Estimated by a model fitted to DFT

| Formula | Functional | Remark | Ideal work of separation (W_sep) [J/m^2] |
|---|---|---|---|
| cubic PbSe(100) grown on chalcopyrite CuInTe₂(001) | ML-predicted r²SCAN+rVV10 | - | 0.3 |
| rhombohedral PtTe(0001) grown on hexagonal WN(101̄0) | ML-predicted r²SCAN+rVV10 | - | 0.64 |
| tetragonal Ni₃P(100) grown on tetragonal CaHCl(001) | ML-predicted r²SCAN+rVV10 | this method failed a lab check: work of separation | 0.49 |
| Cmcm YSi(001) on Fm-3m SrSe(100) | ML-predicted r²SCAN+rVV10 | this method failed a lab check: work of separation | 0.69 |
| Pnma GeSe(001) on P-3m1 Ag2BaS2(0001) | ML-predicted r²SCAN+rVV10 | - | 0.45 |
| tetragonal VNi₃(112) grown on foordite SnNb₂O₆(001) | ML-predicted r²SCAN+rVV10 | this method failed a lab check: work of separation | 1.99 |
| cubic LaH₂(111) grown on cubic Na₂S(111) | ML-predicted r²SCAN+rVV10 | this method failed a lab check: work of separation | 0.34 |
| orthorhombic Ca₂Si(100) grown on cubic CdTe(100) | ML-predicted r²SCAN+rVV10 | - | 1.12 |
| hexagonal NbN(101̄0) grown on hexagonal MoC(101̄1) | ML-predicted r²SCAN+rVV10 | - | 3.54 |
| Pnma IrGe(001) on Immm RbO(001) | ML-predicted r²SCAN+rVV10 | this method failed a lab check: work of separation | 0.52 |